Machine-learning estimates, not calculations

Within surrogate r2SCAN+rVV10, TiSb2(101) deposited on LiTl(100) is found to have a work per unit area to separate the interface into two free surfaces of 1.34 J/m². InGaSb2(100) [zincblende (110)] deposited on Ag2SiO3(011) was studied in surrogate r2SCAN+rVV10, where its work per unit area to separate the interface into two free surfaces equals 1.57 J/m². Within surrogate r2SCAN+rVV10, TaC(100) deposited on Ta2Se(001) is found to have a work per unit area to separate the interface into two free surfaces of 0.8 J/m². Nb3Ge(110) deposited on Cu3Al(100) was studied in surrogate r2SCAN+rVV10, where its work per unit area to separate the interface into two free surfaces equals 3.54 J/m². Within surrogate r2SCAN+rVV10, Pm-3m SrHg(110) on I4/mmm Tb2O2Te(103) (remark: this method failed a lab check: work of separation) is found to have a work per unit area to separate the interface into two free surfaces of 1.06 J/m². TbMg(100) deposited on SrMg2N2(0001) was studied in surrogate r2SCAN+rVV10 (remark: this method failed a lab check: work of separation), where its work per unit area to separate the interface into two free surfaces equals 1.63 J/m². Within surrogate r2SCAN+rVV10, ScPt3(100) deposited on Pd(111) is found to have a work per unit area to separate the interface into two free surfaces of 4.24 J/m². NbTe4(100) deposited on RuSi(110) was studied in surrogate r2SCAN+rVV10 (remark: this method failed a lab check: work of separation), where its work per unit area to separate the interface into two free surfaces equals 1.34 J/m². Within surrogate r2SCAN+rVV10, Al(111) on top of N-terminated Ta2N(0001) (remark: this method has passed no lab check, and failed one on pairs that react) is found to have a reversible work per unit area to separate the interface into two free surfaces of 2.11 J/m². Within surrogate r2SCAN+rVV10, ZrRh3(100) deposited on ThTe(110) is found to have a work per unit area to separate the interface into two free surfaces of 3.83 J/m². CdAs2O6(10-10) deposited on InSb(110) was studied in surrogate r2SCAN+rVV10, where its work per unit area to separate the interface into two free surfaces equals 0.85 J/m². Within surrogate r2SCAN+rVV10, Cmcm TaB(010) on I4/mmm K2UO4(001) (remark: this method failed a lab check: work of separation) is found to have a work per unit area to separate the interface into two free surfaces of 0.57 J/m². Within surrogate r2SCAN+rVV10, ScSb(100) deposited on AlAs(110) (remark: this method failed a lab check: work of separation) is found to have a work per unit area to separate the interface into two free surfaces of 0.57 J/m². Pt3Si(110) deposited on V3Sb(110) was studied in surrogate r2SCAN+rVV10, where its work per unit area to separate the interface into two free surfaces equals 5.33 J/m². HoRh(110) deposited on LaInO3(100) was studied in surrogate r2SCAN+rVV10 (remark: this method failed a lab check: work of separation), where its work per unit area to separate the interface into two free surfaces equals 2.43 J/m². LiRhO2(10-14) deposited on CaIn2P2(0001) was studied in surrogate r2SCAN+rVV10, where its work per unit area to separate the interface into two free surfaces equals 1.76 J/m². body-centered cubic W(110) deposited on AgInTe2(001) was studied in surrogate r2SCAN+rVV10 (remark: this method failed a lab check: work of separation), where its work per unit area to separate the interface into two free surfaces equals 2.37 J/m². monoclinic MoTe2(001) deposited on NiGe(101) was studied in surrogate r2SCAN+rVV10, where its work per unit area to separate the interface into two free surfaces equals 1.06 J/m². F-43m TiCoSb(110) on I-42d CdGeAs2(101) was studied in surrogate r2SCAN+rVV10, where its work per unit area to separate the interface into two free surfaces equals 1.63 J/m². Within surrogate r2SCAN+rVV10, Pm-3m LaPd3(100) on P212121 As2O5(100) (remark: this method failed a lab check: work of separation) is found to have a work per unit area to separate the interface into two free surfaces of 3.52 J/m². Ti6O(0001) deposited on TbHg(111) was studied in surrogate r2SCAN+rVV10, where its work per unit area to separate the interface into two free surfaces equals 3.14 J/m². Pm-3m CoAl(100) on F-43m TiPtGe(100) was studied in surrogate r2SCAN+rVV10 (remark: this method failed a lab check: work of separation), where its work per unit area to separate the interface into two free surfaces equals 4.49 J/m². R-3c InF3(10-14) on I-43d Sc4C3(100) was studied in surrogate r2SCAN+rVV10, where its work per unit area to separate the interface into two free surfaces equals 3.28 J/m². Within surrogate r2SCAN+rVV10, TbMg(100) deposited on NdS(100) is found to have a work per unit area to separate the interface into two free surfaces of 1.47 J/m². Fd-3m YNi2(110) on Im-3m Li(100) was studied in surrogate r2SCAN+rVV10, where its work per unit area to separate the interface into two free surfaces equals 1.9 J/m². Within surrogate r2SCAN+rVV10, Y(0001) on top of baddeleyite-type ZrO2(111) (remark: this method failed a lab check: a work of adhesion's change between two substrates) is found to have a reversible work per unit area to separate the interface into two free surfaces of 1.93 J/m². Within surrogate r2SCAN+rVV10, Zr5Al3C(0001) deposited on SrCl2(111) (remark: this method failed a lab check: work of separation) is found to have a work per unit area to separate the interface into two free surfaces of 0.8 J/m². Within surrogate r2SCAN+rVV10, Ca(111) on top of ZnO(11−20) (remark: this method failed a lab check: a work of adhesion's change between two substrates) is found to have a reversible work per unit area to separate the interface into two free surfaces of 2.01 J/m². Ir3Si(110) deposited on LiPd(0001) was studied in surrogate r2SCAN+rVV10, where its work per unit area to separate the interface into two free surfaces equals 3.62 J/m². Within surrogate r2SCAN+rVV10, TiRe(110) deposited on Nb2B3(010) is found to have a work per unit area to separate the interface into two free surfaces of 4.62 J/m². Within surrogate r2SCAN+rVV10, Ca(001) on LaPO4(001) (monazite structure) (remark: this method failed a lab check: a work of adhesion's change between two substrates) is found to have a reversible work per unit area to separate the interface into two free surfaces of 0.98 J/m². TaNi2(112) deposited on hexagonal MoS2(0001) was studied in surrogate r2SCAN+rVV10 (remark: this method failed a lab check: work of separation), where its work per unit area to separate the interface into two free surfaces equals 1.45 J/m².